Estimated by a model fitted to DFT

formula & symmetry & case & theory & remark & result \\
\hline
zincblende gallium arsenide & F-43m, cubic & Ca–Cr defect pair (Ca_Ga–Cr_i) & surrogate HSE & shallow levels aren't counted & transition level above valence band (+1/0) 0.5 eV \\
4H-silicon carbide & - & In–N defect pair (In_Si–N_i) & ML-estimated HSE & shallow levels aren't counted & transition level above valence band (0/-1) 1.71 eV \\
quartz (silica) & P3_221, trigonal & Sr–F defect pair (Sr_Si–F_i) & ML-HSE & shallow levels aren't counted & transition level above valence band (-2/-3) 4.39 eV \\
hafnium oxide & Pca2_1, orthorhombic & Mg–Fe defect pair (Mg_Hf–Fe_i) & ML-HSE & shallow levels aren't counted & transition level above valence band (+1/0) 2.5 eV \\
3C-gallium phosphide & - & S–Cu defect pair (S_P–Cu_i) & ML-HSE & - & binding energy (positive if they attract) (S_P(+1) + Cu_i(+1) → S_P–Cu_i(+2)) -0.37 eV \\
alumina & R-3c, rhombohedral & Bi diffusing interstitially, corundum, +5 charge state & estimated r²SCAN & - & migration barrier 4.68 eV \\
rhombohedral LaAlO3 & R-3c & vacancy of O next to interstitial Cr & surrogate HSE & - & binding energy (positive if they attract) (between neutral defects) 1.12 eV \\
silicon-I & - & C–Ni defect pair (C_i–Ni_i) & estimated HSE & - & binding energy (positive if they attract) (C_i(+1) + Ni_i(0) → C_i–Ni_i(+1)) 0.73 eV \\